Estimates from a network trained on simulations for real and hypothetical materials.

Ca5Al2Sn [P31m] was studied in ML-DFT (r2SCAN), where its estimated band gap equals 0.00 eV.
Co3Cu5Sb3Pt10 [P4/mmm] was studied in ML-DFT (r2SCAN), where its estimated band gap equals 0.00 eV.
Within ML-DFT (r2SCAN), V3GeAs2Pd6 [P4/mmm] is found to have an estimated band gap of 0.00 eV.
Mg4Ni3O10 [Pbca] was studied in ML-DFT (r2SCAN), where its estimated band gap equals 0.95 eV.
Mg2NiRh [P4/mmm] was studied in ML-DFT (r2SCAN), where its estimated band gap equals 0.00 eV.
Within ML-r2SCANh, ZrHgF6 [Fm-3m] is found to have an estimated band gap of 5.28 eV.
Within ML-DFT (r2SCAN), Sr4O3I2 [C2/m] is found to have an estimated band gap of 3.50 eV.
Within ML-r2SCANh, NiTeSe [Pmn21] is found to have an estimated band gap of 0.00 eV.